A fitted model's guesses for known or invented materials.

When Nb₃N₂ (space group C2/c) is calculated with ML-DFT-r2SCAN, the luminous transmittance of a 10 nm thick film is 19 %.